At the ML-DFT (r2SCAN) level, the Sc5Sn3/GaAs(110) contact shows an interfacial energy of -0.8 J/m².
According to ML-DFT (r2SCAN), TiB on diamond(111) has an interfacial energy of 3.0 J/m².
According to ML-DFT (r2SCAN), the Y3Si5/3C-SiC(110) contact has an interfacial energy of 2.0 J/m².
At the ML-DFT (r2SCAN) level, the Fe5Si3/AlN(0001) contact shows an interfacial energy of 2.9 J/m².